Machine-learning estimates, not calculations

When In on the C site complexed with a C-on-Si antisite defect in 4H-silicon carbide is calculated with ML-HSE06, the binding energy of the complex (energy released on pairing) for neutral defects is 2.14 eV. When S on the N site complexed with a N-on-B antisite defect in h-boron nitride is calculated with ML-predicted HSE06, the binding energy of the complex (energy released on pairing) for neutral defects is 3.18 eV.